These calculated values have been blurred a little, so none is exact.

If approximate r2SCAN meta-GGA is used for Tl in place of Ge at the interface of GaAs on Ge(001) (1.55×10¹⁴ per cm²), the resulting energy relative to the main interface site (in place of Ge, in the seventh atomic layer of Ge) is 0.64 eV.
In approximate HSE06 hybrid DFT, the energy relative to the main interface site (in place of As, in the interior of GaAs) associated with carbon substituted for arsenic at the interface of Al₀.₅Ga₀.₅As grown on GaAs(001) (1.56×10¹⁴ atoms/cm²) is 0.18 eV.
The short answer is that the approximate r2SCAN meta-GGA energy relative to the main interface site (in place of Ge, in the interior of Ge) for Sb in place of Ge at the interface of GaAs on Ge(110) (1.46×10¹⁴ per cm²) is about 0.04 eV.
Next is GaAs on Ge(110) with Te incorporated on Ge sites at the interface (1.46×10¹⁴ atoms/cm²), where approximate r2SCAN meta-GGA puts the energy relative to the main interface site (in place of Ge, in the interior of Ge) at about 0.3 eV.
Within the approximate r2SCAN meta-GGA approximation, the energy relative to the main interface site (in place of Ge, in the interior of Ge) for Br as an interstitial at the interface of Ge on Si(111) (1.95×10¹⁴ per cm²) (remark: another sort of site lies lower) takes the value -0.57 eV.
Approximate r2SCAN meta-GGA predicts the energy relative to the main interface site (in place of Ga, in the interior of GaSb) for beryllium substituted for gallium at the interface of InAs grown on GaSb(001) (1.33×10¹⁴ atoms/cm²) to be -0.04 eV.
For the In₀.₂₅Ga₀.₇₅N/GaN(0001) heterojunction with an interfacial H interstitial (2.85×10¹⁴ atoms/cm²), the approximate HSE06 hybrid DFT energy relative to the main interface site (as an interstitial, in the interior of In0.25Ga0.75N) is about 0.01 eV.
Using approximate r2SCAN meta-GGA, we find that the energy relative to the main interface site (in place of Si, in the sixth atomic layer of Si) for the Ge/Si(001) heterostructure with an interfacial Ge or Si atom replaced by Mg (1.69×10¹⁴ atoms/cm²) is about 1.0 eV.
